AgHg2GaS4 (space group I-42m), (110) surface; ML-r²SCAN; estimated band gap at the surface: 0.5 eV
Ra2CaCu2HgO6 (space group P4/mmm), at 300 K; ML-r²SCAN; percentage contribution of four-phonon processes to the scattering of heat-carrying phonons: 10
Cs2AgNbS4 (space group No. 2); ML-r²SCAN+rVV10; universal anisotropy index (5G_V/GR + KV/KR − 6): 1.7
Ce2Rh3Sn5 (space group No. 44); ML-r²SCAN; DOS at the Fermi level (SOC included): 0.7 per eV per atom
Mn2Al2O5 (space group No. 46); ML-r²SCAN; max. polar LO freq.: 872 1/cm
Al0.25Ga0.75P/Hg0.1875Zn0.8125S on GaAs(001); ML-HSE06 + SOC; estimated band gap of the second layer: 2.2 eV
Sr5Pt2Al (space group No. 140); ML-r²SCAN; elastic stiffness C12: 24 GPa
CsSrNpO4 (space group No. 107); ML-r²SCAN; electron effective mass in the ab plane: 2.6 m₀
Rb4BaTl3Pb4F17 (space group No. 32); ML-r²SCAN; c-axis hole mass mh,c: 1.4 m₀
Sr(ClO2)2 (space group No. 68); ML-r²SCAN + SOC; valence-band spin splitting: 0.0 meV
Cr3Ge2O7Cl3 (space group No. 15), absolute temperature 300 K; ML-r²SCAN+U; κL: 9 W/mK
K2Na10Cu3Sb5 (space group No. 160); ML-r²SCAN; F_vib(298 K): -51 meV/atom
FeGeF6 (space group No. 111); ML-r²SCAN+U; phonon cutoff frequency: 691 1/cm
Rh (001) deposited on Y2O3 (110) (bixbyite type); ML-r²SCAN+rVV10 (remark: this method failed a lab check); angle of contact: 115 °
Zr2CuSi (space group Amm2); ML-r²SCAN; universal anisotropy index (5G_V/GR + KV/KR − 6): 0.7
MgAs2O6 (space group No. 63), absolute temperature 300 K; ML-r²SCAN; thermal diffusivity α (lattice only): 6 mm²/s